Estimates, from a fitted model

Columns: ML-estimated band gap [eV]; ML-estimated static dielectric constant; ML-estimated Debye temperature [K]; ML-estimated melting point [K]; ML-estimated room-temperature thermal conductivity [W/m·K]
Ir2CeCa3O9 0.70, 19.3, 390, 1800, 3.17
ZrCaS2.55O0.45 2.39, 37.1, 355, 1600, 1.74
CrS4SiAg 1.62, 11.7, 289, 1200, 0.80
MnTe2Se7 1.26, 19.7, 167, 690, 0.99
PtS0.9Se0.1 0.99, 13.5, 236, 1500, 10.2
NaSm0.95Bi0.05S2 2.97, 15.2, 291, 1700, 2.06
Cd3S2Cl2 2.91, 11.5, 196, 1100, 1.10
Ca3Ge6N2O12 4.32, 11.2, 439, 1600, 2.79